Estimated by a model fitted to DFT

Task: estimate the ML-predicted HSE06 result for an interstitial F atom directly beside Lu substituting for Ga in wurtzite GaN (remark: shallow levels aren't counted).
Answer: ε(+1/0) referenced to the valence band edge 0.58 eV

Task: estimate the ML-HSE06 result for a Cu_i interstitial beside a silver atom occupying an aluminum site in corundum (Al2O3) (remark: shallow levels aren't counted).
Answer: transition level above valence band (-1/-3) 7.84 eV